Properties predicted by machine learning for real and hypothetical materials (not simulated directly):

Calculations on Si0.78Sr0.22O1.78 glass with ML-r2SCAN meta-GGA (remark: a learned potential made the glass) yield a formation energy of -3.01 eV/atom.
Calculations on a dilute S dopant in P (Cmce) with ML-r²SCAN+rVV10 yield a dissolution energy from the elemental solute of 0.26 eV.
Calculations on the Zr4Sc2BiC2N (1 1 3) surface (P-4m2) with ML-r2SCAN meta-GGA yield a work function φ of 3.19 eV.
Calculations on F in Pt at 850 K with ML-r2SCAN meta-GGA yield a grain boundary segregation free energy of -0.58 eV.
With ML-r²SCAN+rVV10, we obtain for ZrS3 monolayer/ZrSiSe an ideal work of separation (unrelaxed) of 0.30 J/m².
Calculations on the NaBa3SiSe4I3 (20-21) surface (P6_3) with ML-r2SCAN meta-GGA yield a surface formation energy of 0.34 J/m².
Calculations on rhombohedral KSmS2(10-14) grown on TiO2(112) [I4_1/amd] with ML-r²SCAN+rVV10 with HSE06 band edges (remark: 4f levels left out) yield a VBO (KSmS2 − TiO2) of 2.22 eV.
With ML-HSE06 + SOC, we obtain for the InGaP (In fraction 0.1875)/GaAsP (P fraction 0.875) interface, pseudomorphic on In0.375Ga0.625As(001) (remark: this method failed a lab check) a CBO (GaAs0.125P0.875 − In0.1875Ga0.8125P) of -0.12 eV.
Calculations on the CdTe/ZnCdTe (Zn fraction 0.125) interface, pseudomorphic on MgTe(110) with ML-HSE06 + SOC (remark: this method failed a lab check) yield a VBO (CdTe − Zn0.125Cd0.875Te) of 0.03 eV.
Calculations on AgScW2O8 (P2/c) with ML-HSE06 hybrid DFT yield an estimated E_gap of 3.57 eV.
With ML-HSE06 hybrid DFT, we obtain for TmPO4 (I4_1/amd) an ε_∞ of 3.01.
With ML-r2SCAN meta-GGA, we obtain for the LaNdU2Co4B2 (21-30) surface (P6/m) a work function φ of 2.84 eV.